{"formula": "trigonal Mg9Si3N2", "sg": "P-3m1", "xc": "ML-r²SCAN", "ρλ [×10⁻¹⁶ Ω m²]": 25.8}
{"formula": "tetragonal CaCo2W2", "sg": "I4/mmm", "xc": "ML-r²SCAN", "ρλ [×10⁻¹⁶ Ω m²]": 16.6}
{"formula": "Pt2Au6Ga", "sg": "P-1", "xc": "ML-r²SCAN", "ρλ [×10⁻¹⁶ Ω m²]": 11.9}
{"formula": "tetragonal Rh5IrPd2", "sg": "I4/mmm", "xc": "ML-r²SCAN", "ρλ [×10⁻¹⁶ Ω m²]": 5.62}